## Ag8BiGa7Se8S8 [P1]
ML-r²SCAN results
Young's modulus (Y): 42.7 GPa

## Li₂SeO₃ [P2₁/c]
ML-r2SCAN shifted to the HSE06 gap results
maximum theoretical PV efficiency for a 0.5-micrometer-thick absorber (direct absorption only): 0.0 %

## hexagonal Cr₂AlC(0001)/orthorhombic Ta₃N₅(001) interface
ML-r2SCAN+rVV10 results
minimum distance across the interface d_min: 1.96 Å

## Rh₃CrZr₄ [P4/mmm]
ML-r²SCAN results
total magnon bandwidth W_mag: 304 meV

## HgCaRbSeO₄ [P1], temperature: 300 K
ML-r²SCAN results
frequency below which phonons contribute 50% of κL: 31.7 cm⁻¹

## CoFe₂P₂O₈ [P1]
ML-r2SCAN+U results
asymptotic Curie temperature: -25 K

## Fe₄Th₄Ge₇ [I4/mmm]
ML-r²SCAN results
N(EF): 0.526 per eV per atom

## Mg4In2Zn [Pmma]
ML-r²SCAN results
ε2^inter(1.5 eV): 40.3

## Ga₇InP₂Se₁₄S₃ [P222]
ML-r2SCAN+rVV10 shifted to the HSE06 gap results
index of refraction at 589 nm: 2.75

## Au₂RuZn₁₀Sc₅Mg [P4/mmm]
ML-r²SCAN results
remark: probably metallic, and in good metals electrons carry most of the heat
minimum lattice thermal conductivity: 0.817 W/m-K

## Ga₃HfSe₂Cl₂₁ [P-1]
ML-r2SCAN+U+rVV10 results
linear pressure coefficient of Eg: -43 meV/GPa

## RbCePWO₆ [R3m]
ML-r2SCAN+U shifted to the HSE06 gap results
coefficient of direct absorption for 589 nm light: 0.4 per μm

## calcium arsenide [P1], temperature: 300 K
ML-r2SCAN+rVV10 results
percentage of κ_lat carried by phonon coherences: 14.1

## tarbuttite (zinc hydroxyphosphate)
ML-r²SCAN results
energy offset between the first and second valence bands: 0.081 eV

## BaSm16Hf8Mg7O48 [I-42m], at 300 K
ML-r²SCAN results
thermal-conductivity-weighted median phonon group velocity: 2.84 km s⁻¹

## BaCaPt(PO4)2 [P21/m], (001) surface
ML-r²SCAN results
filled surface-state position with respect to the VB maximum: 0.156 eV

## Sc₃Cr₆Si₆Ni₆S₂O₃ [P-6]
ML-r²SCAN results
largest local moment: 2.81 μB

## Rh₃CuLa₂ [Cm]
ML-r²SCAN results
unscreened Drude plasma frequency ħω_p: 2.82 eV

## Au₅AgSn₂ [Pbam]
ML-r²SCAN results
resistivity–mean free path product (ρλ): 12.3 ×10⁻¹⁶ Ω m²

## GaAlPt₂Sr [P4/nmm]
ML-r²SCAN results
DFT+SOC formation energy: -0.99 eV per atom

## Co5B2 [Cmmm]
ML-r²SCAN results
mean phonon frequency: 311 cm⁻¹

## V2C on GaAs(001)
ML-r2SCAN with HSE06 band edges results
remark: this method failed a lab check
Schottky barrier Φp: 0.63 eV

## Al₃Cu₂Sr [Cmcm]
ML-r²SCAN results
reflectance at 650 nm: 58.4 %

## YDyS₃ [Pnma]
ML-r2SCAN and PBEsol results
electronic polarizability: 18.3 Å³ per formula unit

## PtMgSr [Pmmn]
ML-r²SCAN results
ε2^inter(1 eV): 29.1

## Bi₂SrO₄ [C2/m]
ML-r2SCAN and r2SCAN+rVV10 results
highest longitudinal-optic (LO) polar mode frequency: 654 cm⁻¹

## ScSrSiTe₄Se₂ [R-3]
ML-r2SCAN+rVV10 and PBEsol+U results
birefringence Δn: 0.573

## Ac₅As₄S [I4/mmm]
ML-r2SCAN+rVV10 results
Fermi velocity vF (rms): 6.77 ×10⁵ m/s

## Ni₂PdHf [Pmmn]
ML-r²SCAN results
Poisson ratio: 0.343

## Al₄IrV₂Ge₂ [I4/mmm]
ML-r²SCAN results
spectral extent of optical hyperbolicity: 0.000 eV

## ZnCa₂Te₂F₂ [P-4m2]
ML-r2SCAN+rVV10 results
mh (∥ ab): 0.46 m₀

## Th₂NaS₃ [P-3m1]
ML-r²SCAN results
N(EF): 0.427 per eV per atom